BaCuTe2C4 in I-42m, no. 121
functional: ML-r²SCAN
Fermi-surface rms average of vF: 4.33 ×10⁵ m/s

AgVCl4 in C2/m, no. 12
functional: ML-r2SCAN+rVV10
max. atomic moment: 1.70 μB

Sc3Mn3Co7PPt5 in P1, no. 1
functional: ML-r²SCAN
unscreened free-carrier plasma energy ħω_p: 2.75 eV

TiCoPdAl in F-43m, no. 216
functional: ML-r²SCAN
Im ε_inter at ħω = 1.25 eV: 22.1